Formula & Symmetry & Functional & Imaginary part of the dielectric constant due to interband transitions at 0.5 eV \\
\hline
In$_2$Pt$_3$Ba & P6/mmm, No. 191 & ML-DFT-r2SCAN & 35.0 \\
Zn$_5$Ti$_2$Si & Pbam, No. 55 & ML-DFT-r2SCAN & 43.2 \\
BaIn3Ga & I4mm & ML-DFT-r2SCAN & 39.0 \\
In$_5$La$_2$Si & Amm2, No. 38 & ML-DFT-r2SCAN & 82 \\
Sn$_3$Co$_2$ & C2/c, No. 15 & ML-DFT-r2SCAN & 32.1 \\
NiY$_2$Si & Amm2, No. 38 & ML-DFT-r2SCAN & 40.6 \\
VHf$_2$N$_4$ & R3m, No. 160 & ML-DFT-r2SCAN & 11.0 \\
W3ReN8 & P-6m2 & ML-DFT-r2SCAN & 6.5 \\
Ba6SrSi3Pd4Ru & C2/m & ML-DFT-r2SCAN & 33.8 \\
SrMg2GaAl & I4mm & ML-DFT-r2SCAN & 21.5 \\
Sn$_6$NiLu$_2$ & Cmmm, No. 65 & ML-DFT-r2SCAN & 63 \\
ordered CuIn$_{0.2}$Al$_{0.8}$ & P4/mmm, No. 123 & ML-DFT-r2SCAN & 55 \\
Sr2PdZn3 & Fmmm & ML-DFT-r2SCAN & 55 \\
Al$_3$Ir$_4$ZnBa$_2$ & P$\bar{4}$m2, No. 115 & ML-DFT-r2SCAN & 41.9 \\
Nb$_4$TiC$_4$ & I4/m, No. 87 & ML-DFT-r2SCAN & 52 \\
Zn$_8$RhLa$_3$ & R3m, No. 160 & ML-DFT-r2SCAN & 89 \\
RuTi$_5$SeS$_9$ & R$\bar{3}$, No. 148 & ML-r2SCAN+rVV10 & 27.4 \\
RuNiTi$_2$ & P4/mmm, No. 123 & ML-DFT-r2SCAN & 65 \\
Ga$_4$Au$_5$Cu & C2/m, No. 12 & ML-DFT-r2SCAN & 115 \\
Mg3Zr2Pt2 & R-3m & ML-DFT-r2SCAN & 44.6 \\
LaZnGaSn & P21 & ML-DFT-r2SCAN & 58 \\
AuAg$_2$CoGa$_2$Mg$_{13}$ & Cmmm, No. 65 & ML-DFT-r2SCAN & 96 \\
Zn$_2$IrSr & R3m, No. 160 & ML-DFT-r2SCAN & 45.1 \\
BiNb$_5$ & Cmmm, No. 65 & ML-DFT-r2SCAN & 80 \\
In$_3$AlSc$_2$Zr$_4$N$_5$ & C222, No. 21 & ML-DFT-r2SCAN & 40.5 \\
SnPd$_5$La & P4/mmm, No. 123 & ML-DFT-r2SCAN & 10.2 \\
Ag$_3$CoLa$_9$BaSb$_3$ & R3m, No. 160 & ML-DFT-r2SCAN & 59 \\
Sc34Zn7GeSe21S4 & Cmmm & ML-DFT-r2SCAN & 51 \\
Ni$_3$EuC & P$\bar{3}$m1, No. 164 & ML-DFT-r2SCAN & 53 \\
Mg$_4$Ag$_4$Ba & P4$_2$/nmc, No. 137 & ML-DFT-r2SCAN & 106 \\
Pt$_{15}$In$_3$ZnSc$_3$ & I4/mmm, No. 139 & ML-DFT-r2SCAN & 62 \\
Rh$_5$Fe$_{12}$MnSm$_3$ & F$\bar{4}$3m, No. 216 & ML-DFT-r2SCAN & 73 \\